Estimated by a model fitted to DFT

estimated DFT-HSE06 gives the Al(Si)–Cr(Si) pair in 3C-SiC in F4̄3m, No. 216 (remark: shallow levels aren't counted) a (+1/0) charge transition level above the VBM of 0.41 eV.
ML-DFT-HSE06 gives the Cu(Zn)–La(Zn) pair in O1 Zn1 (remark: shallow levels aren't counted) a (+1/0) charge transition level above the VBM of 2.23 eV.
ML-estimated DFT-HSE06 predicts that the Ca(Si)–O(Si) pair in quartz (SiO₂) in P3₂21, No. 154 (remark: shallow levels aren't counted) has a (+2/+1) charge transition level above the VBM of 0.68 eV.
ML-DFT-HSE06 predicts that the As(O)–C(O) pair in A-type La₂O₃ (remark: shallow levels aren't counted) has a (-1/-3) charge transition level above the VBM of 4.18 eV.